1. orthorhombic Cr2Au4Pt3 (No. 33): ML-r²SCAN SOC-corrected formation energy -0.15 eV per atom